Wherever a method is named below, the value is a machine-learned estimate of what it would give, not a calculation or measurement. Some random noise has been added.

Note on the interface between Ag (111) and Si2N2O (010) containing an amount of oxygen equivalent to 3/4 ML (remark: this method failed its lab check): relaxed interfacial work of separation with ML-r²SCAN+rVV10 is 1.9 J/m^2.
According to ML-HSE06 hybrid DFT, the binding energy (positive if they attract) (between neutral defects) for a complex of the O vacancy and the C interstitial (V_O–C_i) in rutile tin dioxide equals 2.0 eV.
For the O_i defect at the Si (001) face beneath a layer of a-Mg0.8Al0.2O1.1 (remark: an idealized interface; a learned potential made the glass), the segregation energy (final minus initial energy as the dopant leaves the semiconductor interior for the best interface site) at the ML-r2SCAN meta-GGA level of theory is -0.7 eV.
Within the ML-HSE06 hybrid DFT approximation, the binding energy Eb (neutral defects, positive means attraction) for Au on Ge's site next to interstitial Li in zinc-blende SiGe (F-43m, an ordered alloy) takes the value 1.31 eV.
Going by ML-r2SCAN meta-GGA, the dopant segregation energy (positive if the dopant prefers the semiconductor interior to every interface site) for an interface between NiAs and Ge (001) containing one indium atom in place of a host Ge atom (remark: an idealized interface) should be -0.9 eV.
Method: ML-HSE06 hybrid DFT; property: complex binding energy (neutral defects, energy cost of separating the pair); structure: a complex of N at the P position and Pd at an interstitial site in gallium phosphide; value: about 1.09 eV.
